Machine-learning estimates, not calculations

Crystal; Symmetry; System; Theory; Result
ZnS; F4̄3m; interstitial vanadium diffusion, zinc-blende, 1+ charge state; surrogate DFT (r2SCAN); migration barrier 1.06 eV
cubic Y2O3; Ia-3; As_O-N_O complex; ML-predicted HSE06; binding energy (positive if they attract) (As_O(-1) + N_O(-1) → As_O–N_O(-2)) -0.09 eV